Approximate values from a learned model

1. (010)-oriented K₂Mg₃CdTe₂Se₃ surface (space group Pc): ML-r2SCAN+rVV10 IP 4.99 eV
2. C₈H₁₈N₄O₆ (space group P2₁/c): ML-r²SCAN conduction-band effective mass 7.8 m0
3. crystalline AgSb–a-HfO₂ interface, with 4.5 O/nm² at the interface: ML-r²SCAN (remark: a learned potential made the glass; this method failed a lab check) EWF 5.18 eV
4. film of orthorhombic LaAsTe(001) on cubic BaS(100): ML-r2SCAN+rVV10 with HSE06 band edges valence band offset of LaAsTe with respect to BaS 1.87 eV
5. Nb₂Pt₉Zn (space group P4/mmm): ML-r²SCAN unscreened plasma frequency 2.09 eV
6. YGa₃N₄ (space group Cm), Ga on the N site (Ga_N): ML-r2SCAN with HSE06 band edges (remark: further charges may be stable) (+1/0) donor level above the valence band 1.69 eV
7. Y₀.₅Bi₀.₅ScO₃/SrZrO₃ heterostructure, (001) orientation, at the in-plane lattice constant of NdGaO₃: an ML model of a dielectric-dependent hybrid + spin-orbit coupling (remark: this method failed a lab check) conduction band offset of SrZrO₃ with respect to Y₀.₅Bi₀.₅ScO₃ 0.27 eV
8. In(101) on Ti-ended CaTiO3(010) (orthorhombic perovskite structure): ML-r2SCAN+rVV10 with HSE06 band edges electron injection barrier 0.26 eV